Approximate values from a learned model for real and hypothetical materials

Ir(111)/InTaO₄(010) (wolframite type) | ML-r2SCAN+rVV10 with HSE06 band edges | electron barrier: 2.03 eV
Ir(111)/MgWO₄(−111) (wolframite type) | ML-r2SCAN+rVV10 with HSE06 band edges | electron barrier: 1.30 eV
Pt(111)/Ta₃N₅(110) (pseudobrookite type) | ML-r2SCAN+rVV10 with HSE06 band edges | electron barrier: 0.85 eV
Ir(001) on La-ended La2SiO5(010) (X1 oxyorthosilicate structure) | ML-r2SCAN+rVV10 with HSE06 band edges | electron barrier: 3.08 eV
Sn(100)/MgCO₃(10−14) (calcite type) | ML-r2SCAN+rVV10 with HSE06 band edges | electron barrier: 2.70 eV
Sb(0001)/LaOCl(001) (matlockite type) | ML-r2SCAN+rVV10 with HSE06 band edges | electron barrier: 2.00 eV
Cu(111)/SiO₂(0001) (quartz structure) | ML-r2SCAN+rVV10 with HSE06 band edges | electron barrier: 2.65 eV
V(110)/Nb₂O₅(110) (B-type pentoxide type) | ML-r2SCAN+rVV10 with HSE06 band edges | electron barrier: 0.21 eV
Sb(0001)/Y₂O₃(110) (bixbyite type) | ML-r2SCAN+rVV10 with HSE06 band edges | electron barrier: 3.21 eV
Ir(001)/KCl(001) (rock salt type) | ML-r2SCAN+rVV10 with HSE06 band edges | electron barrier: 3.19 eV
Tl(0001)/Y₂SiO₅(−111) (X2 oxyorthosilicate type) | ML-r2SCAN+rVV10 with HSE06 band edges | electron barrier: 2.73 eV
Sr(111)/BaSO₄(100) (baryte type) | ML-r2SCAN+rVV10 with HSE06 band edges | electron barrier: 1.67 eV
CuPd(110)/Y₂SiO₅(001) (X2 oxyorthosilicate type) | ML-r2SCAN+rVV10 with HSE06 band edges | electron barrier: 3.76 eV
NiAl(110) on Al2O3(0001) (corundum structure) | ML-r2SCAN+rVV10 with HSE06 band edges | electron barrier: 4.75 eV
Nb(110)/MgWO₄(010) (wolframite type) | ML-r2SCAN+rVV10 with HSE06 band edges | electron barrier: 0.51 eV
Pt₃Sn(111)/TiO₂(001) (brookite structure) | ML-r2SCAN+rVV10 with HSE06 band edges | electron barrier: 0.87 eV
Ru(0001) on YF3(111) (β-YF3 structure) | ML-r2SCAN+rVV10 with HSE06 band edges | electron barrier: 4.17 eV
Zn(0001)/Sc₂Si₂O₇(110) (thortveitite type) | ML-r2SCAN+rVV10 with HSE06 band edges | electron barrier: 1.71 eV
Ir(111) on PbO(001) (litharge structure) | ML-r2SCAN+rVV10 with HSE06 band edges | electron barrier: 0.80 eV
Na(110)/LaPO₄(001) (monazite type) | ML-r2SCAN+rVV10 with HSE06 band edges | electron barrier: 1.73 eV
CoAl(110)/Ta₂O₅(100) (B-type pentoxide type) | ML-r2SCAN+rVV10 with HSE06 band edges | electron barrier: 0.90 eV
Ru(0001)/CaSnO₃(001) (orthorhombic perovskite type) | ML-r2SCAN+rVV10 with HSE06 band edges | electron barrier: 0.74 eV
Ta(110)/Ga₂O₃(01−12) (corundum structure) | ML-r2SCAN+rVV10 with HSE06 band edges | electron barrier: 0.58 eV
Fe(110) on CuAlO2(01−12) (delafossite structure) | ML-r2SCAN+rVV10 with HSE06 band edges | electron barrier: 1.74 eV